However they are worded, all statements below give machine-learned estimates of the named method's results, not calculations or measurements. Some random noise has been added.

Question: For germanium at a site normally held by Si where amorphous HfTiO4 meets Si(100) (remark: an idealized interface; a learned potential made the glass), what is the interface segregation energy in estimated r2SCAN meta-GGA? Answer: 0.14 eV.
The segregation energy (best interface site versus semiconductor bulk, negative values favour pile-up) that estimated r2SCAN meta-GGA assigns to antimony occupying one Si site at the plane of contact between Rh2Si and SiGe(100) (remark: an idealized interface) is -1.45 eV.
Method: estimated HSE06 hybrid DFT; property: full dissociation energy (cost of separating the cluster into a vacancy and individual dopants, all neutral); structure: the InSn3V complex in diamond cubic Si (Fd-3m); value: 4.17 eV.
For one zinc atom in an interstitial position located at the Ge(111)/PtGa2 boundary (remark: an idealized interface), the estimated r2SCAN meta-GGA segregation energy per atom (most stable interface position minus a position inside the semiconductor) is about -2.1 eV.
For the overall binding energy of a vacant site bordered by one Te and one C in substitutional positions in Ge (remark: all defects neutral), estimated HSE06 hybrid DFT yields 2.7 eV.
Method: estimated HSE06 hybrid DFT; property: E_bind (neutral defects, positive = bound); structure: Co on Al's site next to Mn on La's site in rhombohedral LaAlO3 (R-3c); value: about 0.7 eV.
Note that the estimated HSE06 hybrid DFT pairing energy (isolated neutral defects minus neutral pair, positive if bound) for 1L-MoTe2 with a single ruthenium atom replacing Te sitting right next to the Cr_Te substitutional defect is 0.87 eV.
For a system consisting of the (Se_Ge–Sr_Ge) defect complex in α-germanium, the estimated HSE06 hybrid DFT binding energy Eb for neutral defects (positive if bound) is 2.41 eV.
Note that the estimated r2SCAN+rVV10 relaxed separation energy per unit area for the Cr(110)/NaF(001) (rock salt structure) boundary decorated with 9.6e14 carbon atoms per square centimetre (remark: this method failed a lab check: a work of adhesion's change between two substrates) is 0.39 J/m².
According to estimated r2SCAN+rVV10, the work of adhesion (energy per area to part the interface into relaxed surfaces, leaving the impurity where the energy is lower) for Li(110) on N-terminated Ta2N(-12-11) (ε-Fe2N structure) with 2.0e14 atoms/cm² of nitrogen trapped beneath the film (remark: this method has passed no lab check, and failed one on pairs that react) equals 2.5 J/m².
For the Sc-Re pair (Sc_Si–Re_Si) in Si (silicon), we find the estimated HSE06 hybrid DFT binding energy (positive if they attract) (between neutral defects) to be 2.2 eV.
Going by estimated r2SCAN meta-GGA, the best-site segregation energy for copper at an interstitial site at the interface between ZrMo2 and Si(111) (remark: an idealized interface) should be -1.38 eV.
The short answer is that the estimated HSE06 hybrid DFT association energy (neutral defects, energy cost of separating the pair) for a nearest-neighbor Ta_Ge–Hf_i pair in germanium is 1.7 eV.
